Surrogate-model predictions

Within surrogate HSE06, substitutional Sn on the C site and Be substituting for Si on neighbouring sites in 4H-SiC (remark: shallow levels aren't counted) is found to have a (0/-1) level measured from the valence band maximum of 1.61 eV.
Within estimated hybrid DFT (HSE06), a vanadium interstitial defect paired with a substitutional Cu impurity at the Hf site in monoclinic HfO2 is found to have a complex binding energy (Fermi level at the host's own trapped hole's level, > 0 is attractive) of 0.81 eV.
As on the N sublattice in the first coordination shell of a single Y atom replacing Ga in wurtzite GaN was studied in ML-predicted HSE06, where its fixed-charge binding energy (q = 0) equals -0.37 eV.
Mobile interstitial Cd, q = 0 in silicon was studied in estimated r2SCAN, where its migration barrier equals 0.83 eV.
Within ML-estimated HSE06, Sc in place of one Al atom next to the O vacancy in α-Al2O3 (remark: shallow levels aren't counted) is found to have a ε(-2/-3) − E_V of 7.9 eV.